Estimates, from a fitted model

For each compound: ML-estimated E_g [electron volts]; ML-estimated Debye temperature [kelvin]; ML-estimated highest Γ-point phonon frequency [meV]; ML-estimated coefficient of thermal conductivity [W/(m K)]
WCaN2, 1.26 550 94 28.2
NaAlS2, 4.34 315 59 3.18
EuAl2Ge4Ir4, 0.36 276 52 3.16
Cs2PdBr5.4Cl0.6, 1.52 121 35 0.53
Zr5Pr3N9O, 1.98 489 91 3.29
YMgAsO5, 5.41 496 110 3.57
Bi2CrScO6, 1.90 376 88 1.70
Zn5.37GaPd0.63O8, 2.69 426 81 7.7
PbS0.2O0.8, 1.69 153 57 1.85
GaCd7Br5O6, 3.02 212 68 1.71
Mg3Te2MoO10, 4.14 355 110 1.57
ZrS0.43Se1.57, 1.25 227 37 5.2
TlH8PbN2F7, 4.81 222 290 0.71
Zn1.9Co0.1O, 2.04 330 65 2.80
CuDyP2Se6, 1.77 179 58 2.29
OsIn2.96Mn0.04 (P42/mnm), 0.26 261 29 3.16